{"compound": "β-Ga2O3/β-Al1.5In0.5O3 on β-Al0.5In0.25Ga1.25O3(−201)", "method": "an ML model of a dielectric-dependent hybrid+SOC", "remark": "this method failed a lab check", "conduction-band edge of β-Al1.5In0.5O3 above that of β-Ga2O3 [eV]": 1.04}
{"compound": "KTaO3/KTa0.25Nb0.75O3 on SrTiO3(001)", "method": "an ML model of a dielectric-dependent hybrid+SOC", "remark": "this method failed a lab check", "conduction-band edge of KTa0.25Nb0.75O3 above that of KTaO3 [eV]": -0.61}